Predictions of a model fitted to DFT for real and hypothetical materials (not calculations):

Compound & Symmetry & Theory & Orientation-averaged linear expansion coefficient α(300 K) [ppm/°C] \\
\hline
La12Y4Al4Ag5Au15 & R3m & ML-DFT-r2SCAN & 12.7 \\